## CaGeO3/BiAlO3 grown on LaScO3(001)
an ML model of a dielectric-dependent hybrid+SOC results
remark: this method failed a lab check
hole barrier from the first layer into the second: -0.6 eV

## Br2ClILi4 in Pmn21, orthorhombic
ML-r²SCAN+rVV10 results
bulk modulus: 21 GPa

## LaScO3/Ba0.5Sr0.5Hf0.25Ti0.75O3 grown on LaScO3(001)
an ML model of a dielectric-dependent hybrid+SOC results
remark: this method failed a lab check
hole barrier from the first layer into the second: -0.2 eV

## AgB3F13MgNO2 in R3m, rhombohedral
ML-r²SCAN+rVV10 results
shear modulus: 12 GPa

## KTaO3/BaZrO3 grown on LaInO3(001)
an ML model of a dielectric-dependent hybrid+SOC results
remark: this method failed a lab check
hole barrier from the first layer into the second: 0.3 eV

## BaIr6Mn2S13Y in P4/mmm, tetragonal
ML-r²SCAN+rVV10 results
plasma frequency: 1.5 eV

## N3RuSr3 in P63/m, hexagonal
ML-r2SCAN meta-GGA results
plasma frequency: 0.9 eV

## BaO(100) grown on tetragonal BaTiO3(110)
ML-r²SCAN+rVV10 with HSE06 band edges results
valence offset (film less substrate): 1.7 eV